Estimates from a network trained on simulations for real and hypothetical materials (not simulated directly)

Calculations on SnLa2Te4 [C2/m] with ML-HSE yield a predicted band gap with spin-orbit coupling of 1.04 eV. Calculations on HfSr2SiO6 [P21/c] with ML-r2SCAN+U yield a predicted band gap with spin-orbit coupling of 5.01 eV. With ML-HSE06+D3, we obtain for Mo2SeO7 [Pmn21] a predicted band gap with spin-orbit coupling of 3.01 eV. Calculations on AgCeRbSe3 [P21/m] with ML-HSE yield a predicted band gap with spin-orbit coupling of 1.22 eV. With ML-HSE, we obtain for AlAcO3 [Pm-3m] a predicted band gap with spin-orbit coupling of 5.38 eV. Calculations on Ga2ZnSr6SiAs8 [Cmce] with ML-HSE yield a predicted band gap with spin-orbit coupling of 1.04 eV. Calculations on Pb3PtFeHf9O [I4mm] with ML-r²SCAN yield a predicted band gap with spin-orbit coupling of 0.00 eV. Calculations on sodium hexafluoroantimonate (NaSbF6) [R-3] with ML-HSE yield a predicted band gap with spin-orbit coupling of 7.80 eV. With ML-HSE, we obtain for YSeI [Cmcm] a predicted band gap with spin-orbit coupling of 2.80 eV. Calculations on Sn17Ca15O48 [R3] with ML-HSE yield a predicted band gap with spin-orbit coupling of 2.89 eV. With ML-HSE, we obtain for Sc2S2O10Te [P21/c] a predicted band gap with spin-orbit coupling of 5.53 eV. With ML-r²SCAN, we obtain for Sr2Cs2Te3 [R-3m] a predicted band gap with spin-orbit coupling of 2.27 eV. Calculations on Cr4SiNiIr2 [R3m] with ML-r²SCAN yield a predicted band gap with spin-orbit coupling of 0.00 eV. Calculations on Bi5Si2O12 [Ccc2] with ML-r²SCAN yield a predicted band gap with spin-orbit coupling of 0.05 eV. Calculations on Ba5CaS6 [C2/m] with ML-HSE yield a predicted band gap with spin-orbit coupling of 3.01 eV. With ML-r2SCAN+rVV10, we obtain for TlGeSbI6 [P312] a predicted band gap with spin-orbit coupling of 1.56 eV.